RT ML-estimated E_g of PrGaTeS6: 1.30 eV
Nominal ML-estimated bandgap of Tl2GaSbS5: 2.26 eV